ML-DFT-r2SCAN predicts that Zr6AuSn2 [P-62m] has a universal anisotropic index of 0.36.
ML-DFT-r2SCAN gives Cd3Gd6Ge5O22 [P-1] a universal anisotropic index of 0.282.
ML-DFT-r2SCAN gives Zr6Zn8In3PdPt6 [P3m1] a universal anisotropic index of 0.46.
ML-DFT-r2SCAN predicts that Al3CuCa3Si2 [P-62m] has a universal anisotropic index of 0.174.
ML-DFT-r2SCAN predicts that Pt2Ni2Ta [C2/m] has a universal anisotropic index of 0.90.
ML-r2SCAN+rVV10 predicts that MgV2F12 [P-1] has a universal anisotropic index of 1.14.
ML-DFT-r2SCAN predicts that AgCu3La4 [Pmm2] has a universal anisotropic index of 2.31.
ML-DFT-r2SCAN predicts that Mo2HoB2C [I4/mmm] has a universal anisotropic index of 0.42.
ML-DFT-r2SCAN predicts that Tb2Ba6O [P2_1/c] has a universal anisotropic index of 0.83.
ML-DFT-r2SCAN gives YAg6Al4 [P-6m2] a universal anisotropic index of 0.39.
ML-DFT-r2SCAN predicts that LaP2 [P2_1/c] has a universal anisotropic index of 0.243.
ML-DFT-r2SCAN predicts that Pd21Fe3MnTb2Sr6 [R-3m] has a universal anisotropic index of 0.36.